Machine-learning estimates, not calculations

At the surrogate r2SCAN+rVV10 level, the CoPt(001) [P4/mmm]/diiron boride (211) [I4/mcm] interface shows a W<sub>sep</sub> of 4.46 J m-2.